# ML estimates for possibly hypothetical materials (not simulated directly)

ML-r2SCAN run on SnLi₂O₃ [Immm, No. 71], (103) slab finished: surface formation energy = 1.0 J m⁻²
ML-r2SCAN+rVV10 run on CuAl₂(101) deposited on SrBi₂O₄(100) (remark: this method failed a lab check) finished: work of separation W_sep = 0.7 J m⁻²